MoO$_3$ (100) covered by NiO (100) / ML-r²SCAN+rVV10 with HSE06 band edges / valence band step from MoO$_3$ to NiO: 2.0 eV
Tm (0001)/YP (100) interface / ML-r²SCAN+rVV10 (remark: this method failed a lab check) / work of separation: 2.0 J m⁻²
IrO$_2$ (110) contact to CsHgF$_3$ (110) / ML-r²SCAN+rVV10 with HSE06 band edges (remark: this method failed a lab check) / Schottky barrier Φ$_n$: 0.3 eV
CoIr$_2$Be [No. 123] / ML-HSE06 / estimated electronic band gap: 0.0 eV
YAgSe$_2$ [No. 166] / ML-HSE06 / estimated electronic band gap: 2.3 eV
WSi2P4 [P63/mmc], (10-12) surface / ML-r²SCAN+rVV10 / E$_{surf}$: 1.2 J m⁻²
YVO4 [Cmcm], interstitial Li / ML-DD-RSH-CAM (remark: further charges may be stable) / (0/+) level relative to the valence band maximum: 4.6 eV
AgTaO$_3$/LaLu$_{0.75}$Sc$_{0.25}$O$_3$ grown on CaHf$_{0.75}$Ti$_{0.25}$O$_3$(001) / an ML model of a dielectric-dependent hybrid + SOC (remark: this method failed a lab check) / conduction band step from AgTaO$_3$ to LaSc$_{0.25}$Lu$_{0.75}$O$_3$: 3.1 eV
Si (110)/PtGa$_2$ interface, with segregated Zr / ML-r2SCAN / interfacial energy per unit area (γ$_{int}$): 0.4 J m⁻²
(001)-oriented BaY$_6$Sc$_2$Se$_6$S$_7$ surface [No. 42], from the bulk band edges / ML-r²SCAN+rVV10 / valence band maximum below the vacuum level: 3.9 eV
Ca$_5$Si$_2$Te$_2$ [No. 2], substitutional N impurity at the Te site ($\mathrm{N_{Te}}$) / ML-HSE06 (remark: further charges may be stable) / (0/+) level relative to the valence band maximum: 0.2 eV
Y$_6$NS$_5$ [No. 12] / ML-r2SCAN / estimated electronic band gap: 0.0 eV
Pb$_{0.5}$Sr$_{0.5}$SnO$_3$/BaTi$_{0.75}$Sn$_{0.25}$O$_3$ grown on KNbO$_3$(001) / an ML model of a dielectric-dependent hybrid + SOC (remark: this method failed a lab check) / conduction band step from Sr$_{0.5}$Pb$_{0.5}$SnO$_3$ to BaSn$_{0.25}$Ti$_{0.75}$O$_3$: -0.4 eV
Fe (110) on a BaWO$_4$ (101) (scheelite structure) substrate / ML-r²SCAN+rVV10 with HSE06 band edges / Schottky barrier Φ$_n$: 1.8 eV
NTe$_2$O$_7$ [No. 62] / ML-r2SCAN / mean linear CTE at room temperature: 19 ×10⁻⁶ K⁻¹
GaBN$_2$ [No. 26], interstitial B ($\mathrm{B_{i}}$), in the growth that favours it most / ML-r²SCAN with HSE06 band edges (remark: further charges may be stable) / formation energy for E$_F$ in the middle of the band gap: 5.7 eV